These calculated values have been blurred a little, so none is exact

- hcp cobalt in P6$_{3}$/mmc, C interstitial migration: approximate r2SCAN meta-GGA migration barrier (within the (0 0 1) plane) 0.92 eV
- tetragonal stannous oxide, N–vacancy complex (NO–VO): approximate HSE06 hybrid DFT binding energy (positive if they attract) (between neutral defects) 0.7 eV